Every entry in this file is a machine-learned estimate of what the listed functional would return, not a calculated or measured result. Some random noise has been added.

Density functional theory with ML-estimated r2SCAN+rVV10 puts the work of separation (relaxed, with the impurity staying on whichever surface gives the lower energy) for β-gallia-type Ga2O3(100) covered first with 1.0e15 atoms/cm² of P and then with Bi(0001) (remark: this method failed a lab check: a work of adhesion's change between two substrates) at about 0.2 J/m².
ML-estimated DFT-r2SCAN work of separation (relaxed, with the impurity staying on whichever surface gives the lower energy) for Sn(100) deposited over N at 0.21 monolayer coverage on PtSi(111) (remark: not checked against measurements): 0.9 J/m².
The relaxed separation energy per unit area for the Rh(001)/CaTiO3(100) interface after the addition of 3.7 atoms of C per square nanometre (remark: not checked against measurements), according to ML-estimated DFT-r2SCAN, is 0.36 J/m².
For Ir(111) in contact with CeO2(111) across an interface containing 4.5 O atoms per square nanometre (remark: this method failed a lab check: a work of adhesion's change between two substrates), ML-estimated r2SCAN+rVV10 gives the relaxed work of separation (cost per unit area of detaching the film, with the impurity on the more favourable face) as about 1.0 J/m².
Note that the ML-estimated DFT-r2SCAN relaxed work of separation (cost per unit area of detaching the film, with the impurity on the more favourable face) for the Cr(110)/Pb-terminated PbTiO3(100) junction incorporating N at an areal density of 6.1 nm^-2 (remark: not checked against measurements) is 0.6 J/m².
Result for the Ta(110)/HfC(001) stack with an amount of F equivalent to 0.43 ML between the layers (remark: this method has passed no lab check, and failed one on pairs that react), ML-estimated r2SCAN+rVV10 level, work of separation (relaxed separated slabs minus the joined interface, per unit area, with the impurity on its preferred side): 1.32 J/m².
For Tl(0001) on TaSi2(10-11) with Ti at a coverage of 1.43 ML where the two meet (remark: not checked against measurements), ML-estimated DFT-r2SCAN gives the relaxed interfacial work of separation as about 1.9 J/m².
For a film of Co(0001) on Ta2O5(100) with 6.2 H atoms per square nanometre at the interface (remark: not checked against measurements), the work of separation (relaxed separated slabs minus the joined interface, per unit area, with the impurity on its preferred side) at the ML-estimated DFT-r2SCAN level of theory is about 0.68 J/m².
The ML-estimated r2SCAN+rVV10 functional places the work of separation for an interface holding 12.4 atoms/nm² of F between Cu(001) and NbC(110) (remark: this method has passed no lab check, and failed one on pairs that react) at 1.23 J/m².
What does ML-estimated DFT-r2SCAN give for the relaxed interfacial work of separation of an overlayer of Co(0001) on Pt-terminated PtCoO2(0001) with 1.3e15 atoms/cm² of C at the buried interface (remark: not checked against measurements)? 4.79 J/m².
For the Ag(111)/OsB2(210) interface with O at a dose of 1.1e15 cm^-2 (remark: not checked against measurements), the interfacial work of separation expected from ML-estimated DFT-r2SCAN is about 0.4 J/m².
